ZnPt$_{2}$Mg$_{3}$ in P4/mmm, tetragonal was studied in ML-r2SCAN, where its imaginary part of the dielectric constant due to interband transitions at 5 eV equals 3.97. PdCrTi in P4/nmm, tetragonal was studied in ML-r2SCAN, where its imaginary part of the dielectric constant due to interband transitions at 5 eV equals 9.5. Ni$_{8}$ZrCeGe$_{4}$ in R-3m, rhombohedral was studied in ML-r2SCAN, where its imaginary part of the dielectric constant due to interband transitions at 5 eV equals 8.8. SnV$_{2}$Pa$_{3}$ in P4/mmm, tetragonal was studied in ML-r2SCAN, where its imaginary part of the dielectric constant due to interband transitions at 5 eV equals 11.2. Al4IrPt in F-43m was studied in ML-r2SCAN, where its imaginary part of the dielectric constant due to interband transitions at 5 eV equals 8.8. Within ML-r2SCAN, Zn$_{2}$Fe$_{3}$Ta in P4/mmm, tetragonal is found to have an imaginary part of the dielectric constant due to interband transitions at 5 eV of 9.6. InHg$_{2}$Ag$_{3}$ in P2/c, monoclinic was studied in ML-r2SCAN, where its imaginary part of the dielectric constant due to interband transitions at 5 eV equals 2.62. Within ML-r2SCAN, Pt$_{2}$RuSr in R-3m, rhombohedral is found to have an imaginary part of the dielectric constant due to interband transitions at 5 eV of 5.42. Within ML-r2SCAN, RhY$_{2}$Si$_{3}$ in P6/mmm, hexagonal is found to have an imaginary part of the dielectric constant due to interband transitions at 5 eV of 9.3. Within ML-r2SCAN, Mo4AlSi in P4/mmm is found to have an imaginary part of the dielectric constant due to interband transitions at 5 eV of 13.4. Mn$_{3}$Ni$_{3}$Sr$_{2}$ in P-6m2, hexagonal was studied in ML-r2SCAN, where its imaginary part of the dielectric constant due to interband transitions at 5 eV equals 4.16. Sn$_{3}$CrGa in P6$_{3}$/mmc, hexagonal was studied in ML-r2SCAN, where its imaginary part of the dielectric constant due to interband transitions at 5 eV equals 5.75.